Output of a DFT surrogate for known or invented materials.

Calculations on CsCaCuCl4 (P21/m) with ML-r2SCAN+rVV10 yield an electron effective mass of 0.5 m_e.
Calculations on HPS6Sc2Tl (Fddd, #70) with ML-r2SCAN yield an electron effective mass of 1.7 m_e.
With ML-r2SCAN+rVV10, we obtain for Cd2SnTe9Zr3 (C2, #5) an electron effective mass of 0.7 m_e.
Calculations on Ca3In4O9 (Cmm2, #35) with ML-r2SCAN yield an electron effective mass of 0.3 m_e.
With ML-HSE06 with spin-orbit coupling where it matters, over all directions, we obtain for strontium diarsenate (C2/m, #12) an electron effective mass of 0.5 m_e.
Calculations on Ca2CoMn4O13Sr4 (P1, #1) with ML-r2SCAN+U yield an electron effective mass of 1.1 m_e.
With ML-r2SCAN, we obtain for CsNbO6W (Cc, #9) an electron effective mass of 2.4 m_e.
Calculations on Ba7K2Mg7O16Zn (Cmmm, #65) with ML-r2SCAN yield an electron effective mass of 0.7 m_e.
Calculations on AgF6GaK (C2, #5) with ML-r2SCAN yield an electron effective mass of 20 m_e.
Calculations on H6KLaRu (F-43m, #216) with ML-r2SCAN yield an electron effective mass of 0.9 m_e.
With ML-r2SCAN+rVV10, we obtain for Cs3(PF6)Te (P4/mbm) an electron effective mass of 1.1 m_e.
With ML-r2SCAN, we obtain for F5Fr2OTlZr (I4mm, #107) an electron effective mass of 0.9 m_e.
With ML-r2SCAN+rVV10, we obtain for Ce3Rb6S12Sc2Y (I-42m, #121) an electron effective mass of 1.9 m_e.
Calculations on (NH4)2HPO3·H2O (P21/c, #14) with ML-r2SCAN yield an electron effective mass of 0.6 m_e.
Calculations on Br3Pd (C2/c, #15) with ML-r2SCAN+rVV10 yield an electron effective mass of 0.7 m_e.
Calculations on LiBa2ReS6 (Fm-3m) with ML-r2SCAN yield an electron effective mass of 0.5 m_e.
With ML-r2SCAN+rVV10, we obtain for InLaSe4Sr2 (P2/m, #10) an electron effective mass of 0.5 m_e.
With ML-r2SCAN+rVV10, we obtain for BaF4Ge (P4/nmm, #129) an electron effective mass of 0.8 m_e.
Calculations on CO2Sr (R-3m, #166) with ML-HSE06 with spin-orbit coupling where it matters, over all directions yield an electron effective mass of 1.0 m_e.
Calculations on Be2CdS3 (Fdd2, #43) with ML-r2SCAN+rVV10 yield an electron effective mass of 0.4 m_e.
Calculations on Ba3NaO6V (R-3c, #167) with ML-r2SCAN yield an electron effective mass of 3 m_e.
Calculations on AlIO5 (C2/c, #15) with ML-r2SCAN yield an electron effective mass of 0.5 m_e.
With ML-r2SCAN, we obtain for NiO7PbTe2 (Pbcm, #57) an electron effective mass of 1.1 m_e.
Calculations on Br2ClRu (C2/m, #12) with ML-r2SCAN+rVV10 yield an electron effective mass of 4 m_e.